# Output of a DFT surrogate for real and hypothetical materials

When Al₂Ho₂PdTi in Pnma is calculated with ML-r²SCAN, the plasma energy is 1.8 eV.

We ran ML-r²SCAN on a-HfSiO₄ with a MgSi₃ metal gate, with 2 interfacial O atoms per nm² (remark: a learned potential made the glass) and found that its unrelaxed Wad is 1.9 J m⁻².

When Pnma P2O5(100) on Pna21 CdP2(100) is calculated with ML-r2SCAN+rVV10 (remark: this method failed a lab check), the work of separation per unit area is 0.2 J m⁻².

When AgSc in Cmmm is calculated with ML-r²SCAN, the estimated band gap Eg is 0.0 eV.

When Al₃AsBeTe₄ in P1 is calculated with ML-r2SCAN+rVV10, the effective mass of a hole (m*h) is 0.6 m₀.

We ran ML-r2SCAN+rVV10 with HSE06 band edges on Co(0001)/Pb-terminated PbTiO₃(100) and found that its Schottky barrier to the conduction band is 1.1 eV.

When the P6₃/mmc NiAs(101̄1)/Pmc2₁ AlGaN₂(100) [wurtzite (11-20)] interface is calculated with ML-r2SCAN+rVV10 (remark: this method failed a lab check), the work of separation per unit area is 1.9 J m⁻².

We ran an ML model of the study of a defect (r2SCAN, against HSE06's band edges) on Coᵢ in BeCN₂ in I4̄m2 (remark: further charges may be stable) and found that its mid-gap defect formation energy in the most favourable chemical-potential limit is 3.8 eV.

When Cu with S in solid solution (750 K) is calculated with ML-r²SCAN, the Gibbs free energy of grain boundary segregation is -0.9 eV.

We ran ML-HSE on BaCaLaO₆Sb in P1̄ and found that its estimated band gap Eg is 5.6 eV.

When Al₃TcTh₂ in P6₃/mmc is calculated with ML-GGA-PBEsol, the modulus of elasticity in shear is 56 GPa.

When Mn2CN in P4/mmm is calculated with ML-r²SCAN, the ρ(300 K) is 27 μΩ cm.

We ran ML-r2SCAN with HSE06 band edges on Hf2Ga3 on In2AsP(001) (remark: this method failed a lab check) and found that its Schottky barrier to the conduction band is 0.0 eV.

We ran ML-r2SCAN+rVV10 with HSE06 band edges on the P3̄m1 SrMg₂N₂(0001)/R3̄ CaSnF₆(011̄2) interface and found that its valence band step from the substrate to the film is 6.4 eV.

When the (201̄) face of CoFeMnO₁₂P₃ in Pm (from the bulk band edges) is calculated with ML-HSE, the IP is 9.2 eV.

When YMn4Ga8 in I4/mmm is calculated with ML-r²SCAN, the formation energy per atom is -0.3 eV atom⁻¹.

We ran ML-r2SCAN+rVV10 with HSE06 band edges on monolayer PtS2 on Re(0001) (remark: this method failed a lab check) and found that its Schottky barrier to the conduction band is 1.2 eV.

When Al2BiAs in P-4m2 is calculated with ML-r²SCAN, the electronic dielectric permittivity εel (r2SCAN meta-GGA) is 11.

When amorphous 69.1HfO₂·26.2SiO₂·4.7La₂O₃ is calculated with ML-r²SCAN (remark: a learned potential made the glass), the static relative permittivity is 15.

We ran ML-r²SCAN on BaAl₂O₄ (barium monoaluminate) in P2₁ and found that its static dielectric constant ε0 is 9.

We ran an ML model of a dielectric-dependent hybrid + spin-orbit coupling on Sr0.5Ca0.5Zr0.75Ti0.25O3/SrZr0.5Hf0.5O3 on CaHf0.25Sn0.75O3(001) (remark: this method failed a lab check) and found that its conduction band step from the first layer to the second layer is 1.1 eV.

We ran ML-r2SCAN+rVV10 on K2YNpTe4 in P2/m and found that its me* is 0.5 m₀.

We ran ML-r2SCAN+rVV10 on the P6₃/mmc K₃Bi(101̄1)/I4̄2m Zr₃GeO₈(001) interface (remark: this method failed a lab check) and found that its work of separation per unit area is 0.7 J m⁻².

When the (112̄0) face of MgSe (magnesium selenide) in P6₃mc (from the bulk band edges) is calculated with ML-r2SCAN+rVV10, the IP is 6.6 eV.